# Surrogate-model predictions (not simulated directly)

an ML model of an optimally tuned hybrid with spin-orbit coupling predicts that ZrSr6Fr6O11 (space group Cc) has an estimated VBM–CBM gap of 4.10 eV.
ML-DD-RSH-CAM predicts that aluminum fluoride (space group C2/m) has an estimated VBM–CBM gap of 11.26 eV.
ML-HSE predicts that Ba3As2S8 (space group P-3m1) has an estimated VBM–CBM gap of 2.13 eV.
ML-HSE predicts that LuLaI3O (space group I-42d) has an estimated VBM–CBM gap of 1.11 eV.
ML-HSE predicts that calcium hexafluoroarsenate (space group P-4m2) has an estimated VBM–CBM gap of 8.22 eV.
ML-HSE gives Cd4H4SeS3F4 (space group R3m) an estimated VBM–CBM gap of 2.70 eV.
ML-HSE gives CaLa3Mn15O28 (space group P3m1) an estimated VBM–CBM gap of 1.10 eV.
ML-HSE predicts that CsVO2 (space group I41/amd) has an estimated VBM–CBM gap of 2.52 eV.